Surrogate-model predictions (not simulated directly)

At the ML-DFT (r2SCAN) level, dilute-limit Sn incorporation in Fe [Im-3m] shows a heat of solution from its element of 0.87 eV. According to ML-hybrid DFT (HSE06), N at the O position (N_O) in ZnGeO3 [R3c] (remark: further charges may be stable) has a transition level above valence band (+1/0) of 0.85 eV. According to ML-HSE06 + spin-orbit coupling, a Zn0.1875Cd0.5625Mg0.25S0.9375Te0.0625/Al0.6875Ga0.3125As0.5625P0.4375 heterostructure, coherently strained to (001)-oriented GaAs (remark: this method failed a lab check) has a hole barrier from the first layer into the second of -0.85 eV. At the ML-hybrid DFT (HSE06) level, Mg2ThTe4 [Pnma] shows an estimated band gap of 1.34 eV. At the ML-DFT (r2SCAN) level, SrScPF2 [P63mc] shows an estimated band gap of 1.47 eV. At the ML-r2SCAN+rVV10, quasi-harmonic to first order level, Ti3FeO [Pm-3m] shows a mean linear thermal expansion at 300 K by r2SCAN of 7.6 10⁻⁶/K. At the ML-PBEsol+U level, Cu3Fe2O6 [I4/mmm] shows a static dielectric constant of 15.9. At the ML-DD-RSH-CAM level, N at the O position (N_O) in Cs2CrTe3O12 [R-3m] (remark: further charges may be stable) shows a transition level above valence band (+1/0) of 1.76 eV. According to ML-r2SCAN+U, Sr2BiPtO6 [C2/m] (at 300 K) has an isotopically pure lattice thermal conductivity of 4.0 W/(m K). According to ML-r2SCAN+rVV10, a NbC(100) contact to monolayer MoSi2N4 has a unrelaxed work of separation of 0.46 J/m². At the ML-DFT (PBEsol) level, Ta4V6N5 [R-3m] shows a shear modulus of 148 GPa. At the ML-r2SCAN+rVV10 level, a ZrC(100) contact to monolayer h-BN shows a unrelaxed work of separation of 0.36 J/m².